LaInO3/LaSc0.75Y0.25O3 interface (substrate: PbSnO3(001)); an ML model of a dielectric-dependent hybrid+SOC (remark: this method failed a lab check); valence band offset Ev(LaInO3) − Ev(LaSc0.75Y0.25O3) 0.20 eV
amorphous Y41La34Al16Hf9 oxide; ML-DFT (r2SCAN) (remark: a learned potential made the glass); DC dielectric constant 20.0
(110)-oriented LaScNi3W9Au2 surface [No. 123]; ML-DFT (r2SCAN); surface energy σ 2.21 J/m^2
PdAu2 [No. 225]; ML-DFT (r2SCAN); intrinsic resistivity at 300 K 3.50 μΩ cm
InAgTeSO3 [No. 74]; ML-r2SCAN and r2SCAN+rVV10; ε∞ 5.63
ReCoB [Pnma]; ML-DFT (r2SCAN); plasma energy 2.84 eV
AcAs2(PO4)3 [No. 148]; ML-r2SCAN+U; estimated energy band gap 4.90 eV
amorphous W48Pb28Te24 oxide; ML-r2SCAN+rVV10 (remark: a learned potential made the glass); energy of formation -1.91 eV atom⁻¹